Rough figures, taken from calculations and perturbed at random

We ran approximate HSE06 on a nearest-neighbor pair of a N_O substitution and substitutional hafnium on the lanthanum sublattice in hexagonal La2O3 (space group P-3m1) and found that its +3/0 level relative to the VBM is 2.05 eV. We ran approximate HSE06 on one Sr atom in place of a host Hf atom next to a single Mg atom replacing Hf in HfZrO4 (space group Pc) (an ordered alloy) (remark: the host may rearrange around Mg_Hf–Sr_Hf(-2)) and found that its energy of the -2/-4 transition above the valence band top is 1.84 eV. We ran approximate HSE06 on sulfur in place of one oxygen atom next to a missing oxygen atom in baddeleyite-type HfO2 (remark: a level of S_O–v_O may be missing) and found that its transition level above valence band (0/-2) is 5.8 eV. We ran approximate HSE06 on N on C's site next to P on Si's site in beta-SiC and found that its thermodynamic charge transition level (+2/0) from the valence band is 1.92 eV. We ran approximate HSE06 on a nearest-neighbor pair of a vacancy on the carbon site and a missing carbon atom in C (space group Fd-3m) and found that its E(-1/-2) − E_VBM is 2.89 eV. We ran approximate HSE06 on an extra, interstitial Li atom beside a S atom occupying an O site in α-quartz SiO2 (space group P3221) (remark: S_O–Li_i(+1) is lower with its parts further apart; the host may rearrange around S_O–Li_i(-1)) and found that its transition level for +1/-1 relative to the VBM is 5.91 eV. When Cl on S's site in bulk 2H-WS2 is calculated with approximate HSE06 (remark: at or just beyond a band edge in HSE06), the thermodynamic charge transition level (0/-1) from the valence band is 1.31 eV. When B in place of one Al atom paired with the N vacancy in wurtzite AlN is calculated with approximate HSE06 (remark: B_Al–v_N can rearrange into a lower defect), the (+2/+1) level measured from the valence band maximum is 1.69 eV. When the Be_In-O_P complex in zinc-blende InP (space group F-43m) is calculated with approximate HSE06, the +2/0 level, VBM-referenced is 0.38 eV. When interstitial H in zinc-blende GaAs is calculated with approximate HSE06, the +1/-1 level relative to the VBM is 0.88 eV. We ran approximate HSE06 on F at an interstitial site paired with C occupying one O site at nearest-neighbour distance in monoclinic ZrO2 (remark: C_O–F_i(-1) can rearrange into a lower defect; the host may rearrange around C_O–F_i(-1); C_O–F_i can rearrange into a lower defect) and found that its (-1/-3) level measured from the valence band maximum is 4.12 eV. When interstitial H next to interstitial O in InGaZnO4 (space group P2/m) (an ordered alloy) is calculated with approximate HSE06, the (+2/+1) level measured from the valence band maximum is -0.01 eV.